Estimated by a model fitted to DFT

Within surrogate r2SCAN+rVV10, Ni₂Ge(001)/CaWO₄(001) (remark: this method failed a lab check: work of separation) is found to have a work of separation of 0.89 J/m². CuAl₂(101)/TcP₃(100) was studied in surrogate r2SCAN+rVV10 (remark: this method failed a lab check: work of separation), where its work of separation equals 2.02 J/m².